Machine-learning estimates, not calculations

## wurtzite AlN, interstitial Na next to interstitial O
ML-HSE06 results
charge-neutral pair binding energy: 3.03 eV

## Y3Al5O12, S in interstitial configuration carrying total charge +2, garnet
estimated r2SCAN results
migration barrier: 1.24 eV

## monoclinic ZrO2, Sr substituting for Zr immediately neighbouring one Na atom in an interstitial position
estimated HSE06 results
neutral binding energy: 4.05 eV

## rutile SnO2, C atom at an interstitial site next to a Fe_i interstitial
estimated HSE06 results
remark: shallow levels aren't counted
+6/+4 charge-state transition energy above the VBM: 0.96 eV

## InGaZnO4 [P2/m], B on Zn's site next to Si on Ga's site, an ordered alloy
ML-HSE06 results
fixed-charge binding energy (q = +2): -0.1 eV

## Mo, vacancy-assisted B on Mo sites (with V_Mo), bcc
surrogate r2SCAN results
long-range migration barrier: 1.41 eV

## HfO2, interstitial Ru atoms with charge +3, polar orthorhombic
surrogate r2SCAN results
migration energy: 3.23 eV

## α-Al2O3 [R-3c], 1NN complex of an interstitial Ni atom with a single Ta atom replacing Al
ML-predicted HSE06 results
remark: shallow levels aren't counted
ε(0/-1) − E_V: 7.05 eV

## β-Si3N4, silicon substituting for nitrogen beside gallium in place of one nitrogen atom
ML-predicted HSE06 results
remark: shallow levels aren't counted
ε(+1/0) above the valence band maximum: 2.95 eV

## bulk 2H-WS2, Ge on W's site next to interstitial N
ML-HSE06 results
stabilization energy of the pair in Ge_W(-1) + N_i(0) → Ge_W–N_i(-1): 1.24 eV

## hexagonal GeO2, complex of C substituting for O and interstitial Ni
surrogate HSE06 results
binding energy associated with C_O(0) + Ni_i(+2) → C_O–Ni_i(+2): 1.61 eV

## α-quartz SiO2 [P3221], Fe_Si-N_O pair
ML-estimated HSE06 results
binding energy (attraction positive) for Fe_Si(+1) + N_O(+1) → Fe_Si–N_O(+2): 1.12 eV

## cubic CaF2, 1NN complex of a single F vacancy with Ga occupying one Ca site
ML-estimated HSE06 results
neutral complex dissociation energy: 2.15 eV

## Hf0.5Zr0.5O2 in hafnia's polar orthorhombic form, with Hf and Zr in alternate (001) planes, 1NN complex of a single Hf vacancy with the Li-on-Hf substitution
surrogate HSE06 results
remark: shallow levels aren't counted
-2/-3 ionization level above the VBM: 1.91 eV

## β-Ga2O3, O on Ga's site next to interstitial F
estimated HSE06 results
remark: shallow levels aren't counted
thermodynamic charge transition level (0/-1) from the valence band: 3.2 eV

## rutile TiO2 [P42/mnm], nearest-neighbour pair of the Mg_Ti substitutional defect and one Sr atom in place of a host Ti atom
ML-predicted HSE06 results
remark: shallow levels aren't counted
transition level for -2/-4 relative to the VBM: 0.98 eV

## zinc-blende GaAs, vacancy on the As site paired with interstitial K
surrogate HSE06 results
remark: shallow levels aren't counted
E(+2/0) − E_VBM: 0.52 eV

## diamond-cubic Ge, P on the Ge site next to a Co interstitial
estimated HSE06 results
charge-neutral pair binding energy: -0.11 eV

## hexagonal GaN, Mn_Ga-P_N complex
surrogate HSE06 results
remark: shallow levels aren't counted
energy of the +2/+1 transition above the valence band top: 0.47 eV

## zinc-blende InP [F-43m], N_P-V_P pair
surrogate HSE06 results
binding energy, neutral complex from neutral partners: 0.19 eV

## B4 ZnO, F on O's site next to interstitial Zn
ML-estimated HSE06 results
binding energy (positive if they attract) (F_O(+1) + Zn_i(+2) → F_O–Zn_i(+3)): -1.17 eV

## silicon, interstitial Cl atom and a single H interstitial on neighbouring sites
ML-predicted HSE06 results
binding energy (positive if they attract) (between neutral defects): 2.15 eV

## Si2N2O [Cmc21], interstitial C diffusion, orthorhombic, charge -2
surrogate r2SCAN results
migration barrier: 1.26 eV

## cubic BAs, Mg at a B site paired with Ta on the B site
ML-HSE06 results
pair binding energy at total charge -1: 0.12 eV

## BeO, N on interstitial sites carrying total charge +3, wurtzite
ML-HSE06 results
long-range migration barrier: 2.03 eV

## In2O3 [Ia-3], diffusing Mo interstitials carrying total charge +3, bixbyite
ML-estimated HSE06 results
kinetic barrier to long-range diffusion: 1.81 eV

## zinc-blende SiGe, boron substituting for silicon beside an aluminum atom occupying a germanium site, an ordered alloy
ML-estimated HSE06 results
complex binding energy, Al_Ge(-1) + B_Si(-1) → Al_Ge–B_Si(-2): -0.44 eV

## hexagonal La2O3 [P-3m1], interstitial N atom and substitutional N on the O site on neighbouring sites
estimated HSE06 results
association energy for N_O(-1) + N_i(-1) → N_O–N_i(-2): 0 eV

## 4H-SiC [P63mc], Mg atom occupying a Si site next to a N atom at an interstitial site
ML-HSE06 results
remark: shallow levels aren't counted
+1/0 thermodynamic level (from VBM): 0.57 eV

## diamond, interstitial F next to interstitial N
ML-predicted HSE06 results
binding energy in the neutral charge state: 4.14 eV

## cubic Y2O3 [Ia-3], extra Ni atom between lattice sites as a nearest neighbour of As at a site normally held by Y
surrogate HSE06 results
energy lowering upon pairing, As_Y(+2) + Ni_i(+2) → As_Y–Ni_i(+4): -0.31 eV

## zinc-blende GaP [F-43m], complex of the H interstitial and Ti occupying one Ga site at nearest-neighbour separation
ML-predicted HSE06 results
remark: shallow levels aren't counted
+2/+1 thermodynamic level (from VBM): 0.44 eV